{"formula": "GeO2-Nb2O5-TiO2 glass (molar ratio 53.1:23.5:23.5)", "xc": "ML-r2SCAN+rVV10", "remark": "a learned potential made the glass", "density [g/cm3]": 3.9}